## Sr5Cr3O12Cl (space group P63)
ML-r2SCAN+U results
predicted band gap: 0.59 eV

## Mg-Ni-Ag compound Mg5NiAg4 (space group P4/mmm)
ML-r2SCAN meta-GGA results
predicted band gap: 0.00 eV

## BaCaPPd8 (space group P4/mmm)
ML-r2SCAN meta-GGA results
predicted band gap: 0.00 eV

## La2GeC (space group Fmm2)
ML-r2SCAN meta-GGA results
predicted band gap: 0.00 eV